Predictions of a model fitted to DFT for real and hypothetical materials (not first-principles results):

When ScH2 on Si(110) is calculated with ML-r2SCAN, the interface energy is 0.74 J/m². We ran ML-r2SCAN with HSE06 band edges on Ge on Zn's site in Ba3ZnGeO6 (R-3c) (in the growth that favours it most) (remark: further charges may be stable) and found that its formation energy with Fermi level in mid gap is 0.46 eV. We ran ML-r2SCAN+rVV10 with HSE06 band edges on P63/mmc ScAl3C3(0001) on F-43m CdSe(111)A and found that its valence offset (film less substrate) is 1.51 eV. When 1L GaTe contacted by ZrC(100) is calculated with ML-r2SCAN+rVV10, the unrelaxed work of separation is 0.44 J/m². We ran ML-r2SCAN+U and HSE06 on KNiVO4 (Pna21) and found that its electronic permittivity is 3.30. We ran ML-HSE06 on Ba7ScW8O32 (P1) and found that its predicted band gap is 1.48 eV. We ran ML-DD-r2SCANH with spin-orbit coupling on HfSn2O6 (C2/m) and found that its predicted band gap is 5.24 eV. We ran ML-r2SCAN on Ta4CoSi(112) (I422) and found that its work function is 4.03 eV. We ran ML-r2SCAN and r2SCAN+rVV10 on CaYAsS (Pca21) and found that its static dielectric constant is 16.8. We ran ML-r2SCAN on Si21.6La13.6Y4.8O38.4N21.6 glass (remark: a learned potential made the glass) and found that its formation energy is -2.62 eV/atom. When C14H14S2 (P21) is calculated with ML-r2SCAN, the mean lattice thermal conductivity with one isotope of each element at 300 K by the Boltzmann equation in r2SCAN is 1.44 W/(m K). When RbBaZrNbO6(001) (P4/nmm) is calculated with ML-r2SCAN, the ionization potential is 4.05 eV. When ZnS0.8125Te0.1875/ZnSe on GaAs(110) is calculated with ML-HSE06 + SOC (remark: this method failed a lab check), the electron barrier from the first layer into the second is 0.06 eV. When the (001) surface of Rb2HgCeTe4 (I-42m) (from the bulk band edges) is calculated with ML-HSE06, the ionization potential is 3.88 eV. We ran ML-r2SCAN+rVV10 and HSE06 on Li3Mo(PO4)2 (C2/m) and found that its electronic permittivity is 2.95. When amorphous SiO2/HfO2 with an oxide layer of 75% Al and 25% Y is calculated with ML-r2SCAN (remark: a learned potential made the glass; this method failed a lab check; the HfO2 is largely crystalline), the threshold shift is -0.021 V. We ran ML-HSE06 on LiNa2VSe4 (I-42m) and found that its predicted band gap is 1.73 eV. When ordered Sc0.75Ga0.25N(112) (P2/m) is calculated with ML-r2SCAN, the ionization potential is 3.93 eV. When arsenic-selenium-sulfur glass (16 at.% As, 56 at.% Se and 28 at.% S) is calculated with ML-r2SCAN with HSE06's shift (remark: a learned potential made the glass; this method failed a lab check), the predicted Tauc gap is 1.67 eV. When RbAlSe2 (C2/c) is calculated with ML-r2SCAN+rVV10 and HSE06, the static dielectric constant is 7.2. We ran ML-HSE06 on Ti3SiO6 (P4/nmm) (remark: without LO-TO splitting) and found that its highest zone-center phonon is 890 cm-1. We ran ML-PBEsol on RaMgZnP2 (C2/m) and found that its predicted band gap is 0.76 eV. When amorphous Ti61In25Zr8Al6 oxide is calculated with ML-r2SCAN+rVV10 (remark: a learned potential made the glass), the density is 4.77 g/cm³. We ran ML-r2SCAN with HSE06's shift on Al34.3Si4.8Y4.3O34.5N22.1 glass (remark: a learned potential made the glass; this method failed a lab check) and found that its predicted Tauc gap is 4.60 eV.